Compound, Symmetry, Theory, Formation energy from the elements [eV per atom]
ScNb₃Se₆, No. 193, ML-r2SCAN, -1.32